Estimates from a network trained on simulations for materials that may not exist (not first-principles results):

According to ML-r2SCAN meta-GGA, Fe3Ge8MnTh6Ti18 in I4/mmm, #139 has an estimated VBM–CBM gap of 0.00 eV.
At the ML-r²SCAN+rVV10 level, AgCl6LiSn2 in R3, #146 shows an estimated VBM–CBM gap of 3.53 eV.